# Estimates from a network trained on simulations for possibly hypothetical materials (not first-principles results)

According to ML-r²SCAN+rVV10, the (010) surface of Ba3TlGe2AsO7 [Pna21] (from the bulk band edges) has an ionisation energy of 4.21 eV.
According to ML-HSE06, the (001) surface of HfTiO4 [I41/a] (from the bulk band edges) has an ionisation energy of 8.69 eV.
At the ML-r²SCAN+U level, the (011) facet of Mg3Fe2O5 [P-1] (from the bulk band edges) shows an ionisation energy of 3.76 eV.
According to ML-r²SCAN+U, the (001) surface of MgMnSiO5 [P-1] (from the bulk band edges) has an ionisation energy of 7.68 eV.
At the ML-r²SCAN+rVV10 level, the (113) facet of CsTcO2F4 [P-4m2] (from the bulk band edges) shows an ionisation energy of 8.39 eV.
According to ML-HSE06, the (110) facet of RbSbF4 [Pm-3m] (from the bulk band edges) has an ionisation energy of 6.99 eV.
At the ML-HSE06 level, the (010) surface of NdTaO4 [C2/c] (from the bulk band edges) (remark: 4f levels left out) shows an ionisation energy of 8.17 eV.
According to ML-HSE06, the (10-1) facet of RbTe2Ru2NO8F4 [P2_1/c] (from the bulk band edges) has an ionisation energy of 6.97 eV.
According to ML-r²SCAN+U, the (010) facet of YCr3O6 [C2/m] (from the bulk band edges) has an ionisation energy of 5.69 eV.
At the ML-HSE06 level, the (01-12) facet of BaMg2(AsO4)2 [R-3] (from the bulk band edges) shows an ionisation energy of 8.06 eV.
At the ML-HSE06 level, the (102) facet of Li2CdSiSe4 [I-42m] (from the bulk band edges) shows an ionisation energy of 6.55 eV.
According to ML-r2SCAN, the (001) surface of HgNb2O6 [Pnma] (from the bulk band edges) has an ionisation energy of 7.44 eV.